Surrogate-model predictions

Crystal; Symmetry; System; Theory; Result
zinc-blende GaSb; -; nearest-neighbour pair of the V_Sb defect and the Cu_i defect; surrogate HSE06; defect-pair binding energy for v_Sb(-1) + Cu_i(+1) + e⁻ → v_Sb–Cu_i(-1) 1.14 eV
α-GaN; -; nearest-neighbour configuration of an extra N atom between lattice sites and Y on the Ga sublattice; estimated HSE06; reaction energy gain for Y_Ga(0) + N_i(-1) → Y_Ga–N_i(-1) 0.52 eV
Hf0.5Zr0.5O2 in hafnia's polar orthorhombic form, with Hf and Zr in alternate (001) planes; -; In on Hf's site next to interstitial F; ML-HSE06; E_B (neutral) 1.01 eV
m-HfO2; -; Ag_Hf substitutional defect adjacent to interstitial O; surrogate HSE06; association energy for Ag_Hf(-1) + O_i(0) → Ag_Hf–O_i(-1) 1.11 eV
zinc-blende AlAs; F-43m; C on As's site next to Li on Al's site; surrogate HSE06; binding energy at E_F = the valence band's top 0.24 eV
monoclinic ZrO2; -; one K atom in place of a host Zr atom paired with substitutional C on the O site at nearest-neighbour distance; ML-estimated HSE06; defect-pair binding energy for C_O(+6) + K_Zr(-2) → C_O–K_Zr(+4) 3.83 eV
zinc-blende SiGe; -; As on Si's site next to Au on Si's site, an ordered alloy; surrogate HSE06; binding energy (positive if they attract) (Fermi level at mid-gap) 0.39 eV
ceria (CeO2); Fm-3m; Si on Ce's site next to interstitial Li; estimated HSE06; binding energy (positive if they attract) (Si_Ce(0) + Li_i(+1) → Si_Ce–Li_i(+1)) 0.65 eV
wurtzite AlN; P63mc; strontium in place of one aluminum atom paired with an extra, interstitial nitrogen atom; ML-estimated HSE06; energy released by the reaction Sr_Al(+1) + N_i(+1) → Sr_Al–N_i(+2) 1.61 eV
MgO; Fm-3m; 1NN complex of the Sn-on-Mg substitution with a single Zn atom replacing Mg; ML-HSE06; charge-neutral pair binding energy 0.26 eV
β-Ga2O3; -; 1NN complex of the Mo_Ga substitutional defect with interstitial O; ML-predicted HSE06; binding energy in the neutral charge state 1.49 eV
4H-SiC; P63mc; Pd_Si-O_i pair; ML-estimated HSE06; binding energy (positive if they attract) (Pd_Si(0) + O_i(0) → Pd_Si–O_i(0)) 1 eV